Provenance: each value below was estimated by a machine-learned model emulating the named method, and none was calculated or measured. Some random noise has been added.

We consider the S interstitial at the Si(110) face beneath a layer of YZn3 (relaxed from COD 2106397) (remark: an idealized interface), for which the ML-predicted r2SCAN segregation energy (energy change on moving the dopant from inside the semiconductor to its most stable interface site) is -3.45 eV.
For the Y/Si(111) interface with substitutional Sn (remark: an idealized interface), we find the ML-predicted r2SCAN segregation energy (minimum dopant energy over interface sites minus its energy within the semiconductor) to be -1.1 eV.
Entry for an interface between amorphous ErLaO3 and Si(001) containing one Ni atom in an interstitial position (remark: an idealized interface; a learned potential made the glass): ML-predicted r2SCAN segregation energy = -0.5 eV.
For the interface segregation energy (referenced to the dopant inside the semiconductor, negative if the best interface site attracts it) of Lu3Si5 on Ge(001) with an interstitial C atom at the interface (remark: an idealized interface), ML-predicted r2SCAN yields -2.94 eV.
ML-predicted r2SCAN best-site segregation energy for one Li atom in an interstitial position at an interface site in the ScAg/SiGe(001) stack (remark: an idealized interface): -1.2 eV.
ML-predicted r2SCAN puts the segregation energy (best interface site versus semiconductor bulk, negative values favour pile-up) for the Pt_i defect where HfSi meets Ge(110) (remark: an idealized interface) at -3.03 eV.
What does ML-predicted r2SCAN give for the segregation energy of the Pt_i defect at the junction of ScB2 and Si(001) (remark: an idealized interface)? -2.7 eV.
The ML-predicted r2SCAN number for the best-site segregation energy of a single S atom replacing Si where IrO2 meets Si(111) (remark: an idealized interface) is -3.37 eV.
For one Mo atom in an interstitial position where Pt3Si meets SiGe(110) (remark: an idealized interface), ML-predicted r2SCAN gives the interface segregation energy (referenced to the dopant inside the semiconductor, negative if the best interface site attracts it) as -1.98 eV.
For the segregation energy (energy change on moving the dopant from inside the semiconductor to its most stable interface site) for one W atom in an interstitial position at the Si(001) face beneath a layer of La5Si3 (remark: an idealized interface), the ML-predicted r2SCAN value is -1.77 eV.
The value we adopt for the ML-predicted r2SCAN best-site segregation energy of the NiSi2/SiGe(110) heterointerface hosting one Mg atom in place of a host Si atom (remark: an idealized interface) is -2.5 eV.
